Task: estimate the ML-DFT-r2SCAN result for the (102) surface plane of Al<sub>3</sub>V<sub>2</sub>Fe<sub>2</sub>Mo<sub>7</sub> (space group P4mm).
Answer: surface energy σ 2.68 J m⁻²

Q: What does ML-DFT-r2SCAN give for the (201) surface plane of Ca<sub>15</sub>PtSn<sub>16</sub>O<sub>48</sub> (space group P1)?
A: The surface energy σ is 1.34 J m⁻².

Q: What does ML-DFT-r2SCAN give for the (100) surface plane of zinc tungsten oxide (space group P-1)?
A: The surface energy σ is 0.43 J m⁻².

Q: What does ML-r2SCAN+rVV10 give for the (001) surface of Li6La2Zn3As6 (space group P21)?
A: The surface energy σ is 0.73 J m⁻².

Task: estimate the ML-DFT-r2SCAN result for the (10-1) surface plane of YNbO<sub>3</sub>(TeO<sub>3</sub>) (space group P-1).
Answer: surface energy σ 0.75 J m⁻²

Task: estimate the ML-DFT-r2SCAN result for the (111) surface of MgPdIn4 (space group Cmcm).
Answer: surface energy σ 0.65 J m⁻²

Q: What does ML-DFT-r2SCAN give for the (100) surface of Cs5Ba2Pu2IO9 (space group Pm-3m)?
A: The surface energy σ is 0.30 J m⁻².

Task: estimate the ML-r2SCAN+rVV10 result for the (111) surface plane of Ba<sub>3</sub>SbO (space group Pm-3m).
Answer: surface energy σ 0.56 J m⁻²